Approximate values from a learned model for possibly hypothetical materials

ML-r²SCAN run on FeTiTe (F-43m) finished: electronic permittivity by r2SCAN = 19.8
ML-HSE run on hexagonal GaFeSc3S7 (P63) finished: electronic permittivity = 6.73